Estimates, from a fitted model

Columns: ML-estimated workfunction [eV]; ML-estimated volume per atom V₀ [Å³]; ML-estimated modulus of compression [gigapascals]
In1.71Mo6Ga0.19Se6 (P63/m) = 4.21 22.0 36.9
CsRu$_{2}$As$_{2}$ = 1.89 23.8 45.2
Mn$_{7}$Ni$_{2}$ = 4.68 12.88 101
BaFe$_{1.92}$Co$_{0.08}$As$_{2}$ = 3.17 20.4 69
TlBi$_{0.2}$Sb$_{0.8}$O$_{2}$ = 4.73 19.69 29.5
Eu$_{0.05}$Ce$_{0.95}$ = 2.86 34.1 20.0
Lu$_{3}$ReO$_{8}$ = 4.75 12.01 159
Mn(GeSe$_{2}$)$_{2}$ = 4.78 23.6 36.0
TlCdI3 = 4.80 36.6 17.2
Sn$_{3}$MnP$_{2.65}$ = 4.35 21.1 51
Zn$_{1.45}$Sn$_{0.55}$N$_{2}$ = 4.72 12.50 145
TlBi$_{0.54}$Sb$_{0.46}$Te$_{2}$ = 4.75 33.3 34.8
Sb$_{2}$VSe$_{4}$ = 4.94 24.5 34.1
La$_{0.39}$Sr$_{0.61}$B$_{6}$ = 2.56 10.17 168
Gd$_{2}$Ga$_{3}$ (Fdd2) = 3.41 22.2 72
Na$_{2}$TeBr$_{4}$ = 4.90 31.5 13.6
Ag$_{0.95}$Ge$_{0.05}$ = 4.43 16.95 102
LaZr0.58B5.51 = 2.83 10.94 181
BaKSeF = 3.55 27.5 33.9
AlSb(ZrSe3)2 = 5.19 25.5 36.5
CaCoSF = 4.00 15.23 78
CaAl$_{4}$ = 3.65 21.1 61
AlTe$_{3}$ = 5.04 32.4 19.8
Ce0.1O0.9B6 = 5.04 7.64 220